Surrogate-model predictions

tungstenite (WS2) [#194], B-for-W substitution neighboring a C-for-S substitution (B_{W}–C_{S}); ML-predicted DFT-HSE06; binding energy (positive if they attract) (B_W(-1) + C_S(-1) → B_W–C_S(-2)) -0.04 eV
zinc-blende AlAs [#216], diffusion of Al-site Cd via Al vacancies, 4- charge state; ML-estimated DFT-r2SCAN; migration barrier 1.9 eV
B4 ZnO, Ga-for-Zn substitution neighboring an interstitial Cr atom (Ga_{Zn}–Cr_{i}); ML-predicted DFT-HSE06; binding energy (positive if they attract) (between neutral defects) 0.05 eV
HfZrO4 [Pc], In on Hf's site next to interstitial Li, an ordered alloy; surrogate DFT-HSE06; binding energy (positive if they attract) (In_Hf(-1) + Li_i(+1) → In_Hf–Li_i(0)) 0.39 eV